Estimates, from a fitted model

Columns: ML-estimated static dielectric constant; ML-estimated melting temperature [K]; ML-estimated Debye temperature [K]; ML-estimated thermal conductivity κ [W/(m K)]
Ge₃(GdO₃)₄ (No. 220), 12.6 2000 393 3.22
Rb3Ta3(BO6)2, 36.6 1600 405 2.18
RhBr₃, 6.4 730 164 1.96
GdFeS₃, 22.3 1500 300 1.63
TiHgS₃ (No. 167), 58 1100 232 0.77
AgCS, 9.1 820 208 0.84
H2O0.85S0.15, 5.6 340 359 1.81
Sr₄NdB₃O₁₀, 11.0 1800 404 1.42
CsDyMo2O8, 9.3 1400 248 2.19
La₂MgSnSe₆, 20.7 1400 236 0.77
V₄SnS₈ (No. 216), 14.3 1500 351 2.00
CaReBiMoO₈ (No. 88), 23.6 1300 314 1.52
ClF (Fdd2), 3.68 170 166 1.70
Ag₃FeS₃ (No. 14), 13.9 990 191 0.64
PbCd(MoO₄)(OH)₂, 12.1 920 241 1.11
Ca₄LaDy₃Te₁₀, 15.5 1700 197 0.85